TiAl4C4 in C2/m
functional: ML-r2SCAN
mean linear CTE at 300 K: 6.2 ×10⁻⁶ K⁻¹